Approximate values from a learned model for possibly hypothetical materials:

Q: What does ML-r²SCAN give for NiTb2Ge4O12 (P-1) (at 300 K)?
A: The heat capacity weighted anharmonic linewidth percent of frequency is 1.86.

Q: What does ML-r²SCAN give for ThLi2F6 (Immm) (at 300 K)?
A: The heat capacity weighted anharmonic linewidth percent of frequency is 4.92.

Q: What does ML-r²SCAN give for Rb2Tl4W3O12 (I-4) (at 300 K)?
A: The heat capacity weighted anharmonic linewidth percent of frequency is 7.90.

Q: What does ML-r²SCAN give for LiUO5In (P2_1/c) (at 300 K)?
A: The heat capacity weighted anharmonic linewidth percent of frequency is 3.11.

Task: estimate the ML-r2SCAN+U result for MnMgO2 (I-42d) (at 300 K).
Answer: heat capacity weighted anharmonic linewidth percent of frequency 0.82

Task: estimate the ML-r²SCAN result for TiFeAsO6 (P-31c) (at 300 K).
Answer: heat capacity weighted anharmonic linewidth percent of frequency 2.10

Task: estimate the ML-r²SCAN result for SnFe2Cd6Se8 (P-4m2) (at 300 K).
Answer: heat capacity weighted anharmonic linewidth percent of frequency 2.68

Q: What does ML-r²SCAN give for Cr4InAgSe8 (F-43m) (at 300 K)?
A: The heat capacity weighted anharmonic linewidth percent of frequency is 0.92.